Surrogate-model predictions

## HfB2(11-20)/Bi2MoO6(100) junction
surrogate r²SCAN+rVV10 results
remark: this method failed a lab check: work of separation
interfacial work of separation: 2.34 J/m²

## Fm-3m Ag(110) on R-3m Ba2NF(10-14)
surrogate r²SCAN+rVV10 results
remark: this method failed a lab check: work of separation
interfacial work of separation: 1.14 J/m²

## Ta2AlC(0001)/Pt5Se4(001) junction
surrogate r²SCAN+rVV10 results
interfacial work of separation: 3.12 J/m²

## Mo(110)/CaSb2O6(10-11) junction
surrogate r²SCAN+rVV10 results
remark: this method failed a lab check: work of separation
interfacial work of separation: 2.85 J/m²

## Pbam Ru5Si3(100) on Pnma BaBr2(001)
surrogate r²SCAN+rVV10 results
remark: this method failed a lab check: work of separation
interfacial work of separation: 0.8 J/m²

## Pm-3m NdB6(111) on Cm ScAl3N4(010) [wurtzite (11-20)]
surrogate r²SCAN+rVV10 results
remark: this method failed a lab check: work of separation
interfacial work of separation: 1.76 J/m²

## CdSnAs2(110)/InGaAs2(100) [zincblende (110)] junction
surrogate r²SCAN+rVV10 results
interfacial work of separation: 1.43 J/m²

## Nb3Ge(110)/RbCaF3(110) junction
surrogate r²SCAN+rVV10 results
remark: this method failed a lab check: work of separation
interfacial work of separation: 0.98 J/m²